However they are worded, all statements below give machine-learned estimates of the named method's results, not calculations or measurements. Some random noise has been added.

In surrogate r2SCAN+rVV10, the separation energy per unit area (after relaxation, impurity kept on the side that minimizes the energy) associated with Ru(0001) on O-terminated PdCoO$_2$(0001) with N at 2.1 atoms per nm² between them (remark: this method has passed no lab check, and failed one on pairs that react) is 3.1 J m-2.
Here the work of adhesion (energy per area to part the interface into relaxed surfaces, leaving the impurity where the energy is lower) for TiN(001) on NiSi$_2$(110) with 13.5 atoms of H per square nanometre between them (remark: not checked against measurements) is given by surrogate r2SCAN meta-GGA as 0.1 J m-2.
The surrogate r2SCAN meta-GGA functional places the interface segregation energy (referenced to the dopant inside the semiconductor, negative if the best interface site attracts it) for a single B atom replacing Ge at the boundary between Ge(001) and a film of a-Zr$_{0.8}$Sc$_{0.2}$O$_{1.9}$ (remark: an idealized interface; a learned potential made the glass) at -1.41 eV.
For a defect pair of an interstitial Li atom and an interstitial Ti atom in diamond cubic Si, we find the surrogate HSE06 hybrid DFT complex binding energy (positive means attraction) for neutral pair from neutral constituents to be about 1.18 eV.
For reference, the surrogate r2SCAN meta-GGA relaxed interfacial work of separation for TiAl(101)/polar orthorhombic hafnia-type ZrO$_2$(210) with 11.2 H atoms per square nanometre between film and substrate (remark: not checked against measurements) is 0.8 J m-2.
When the Ir(001)/baddeleyite-type ZrO$_2$(-111) boundary decorated with 0.33 ML of Al (remark: not checked against measurements) is treated with surrogate r2SCAN meta-GGA, the relaxed separation energy per unit area is 1.4 J m-2.
Applied to the interface between Nb(110) and BaF$_2$(110) containing C at a dose of 6.0e14 cm^-2 (remark: not checked against measurements), surrogate r2SCAN meta-GGA gives the relaxed work of adhesion as about 0.58 J m-2.
If surrogate r2SCAN meta-GGA is used for Cu at an interstitial site where Y$_2$In (relaxed from COD 1539401) meets Si(111) (remark: an idealized interface), the resulting best-site segregation energy (interface minus semiconductor interior) is about -1.63 eV.
For a substitutional copper impurity next to the chromium interstitial in Si-I, we find the surrogate HSE06 hybrid DFT binding energy of the complex (neutral pair from neutral constituents, positive if bound) to be 2.3 eV.
The binding energy (positive if they attract) (between neutral defects) obtained with surrogate HSE06 hybrid DFT for a molybdenum interstitial defect paired with a ruthenium interstitial defect (Mo_i–Ru_i) in rutile SnO2 (P42/mnm, no. 136) is 0.16 eV.
In this work, the segregation energy per atom (most stable interface position minus a position inside the semiconductor) for the HfH$_2$/Si(111) heterointerface hosting Te at a site normally held by Si (remark: an idealized interface) at the surrogate r2SCAN meta-GGA level is -2.2 eV.
For a system consisting of a defect pair of cerium-site ruthenium and cerium-site calcium in ceria (cerium dioxide), the surrogate HSE06 hybrid DFT binding energy E$_{b}$ for neutral pair from neutral constituents (positive = bound) is 0.5 eV.
For the AgMg(110)/ScB$_2$(10-11) boundary decorated with 9.6 atoms of B per square nanometre (remark: not checked against measurements), the work of separation (relaxed separated slabs minus the joined interface, per unit area, with the impurity on its preferred side) at the surrogate r2SCAN meta-GGA level of theory is 1.6 J m-2.
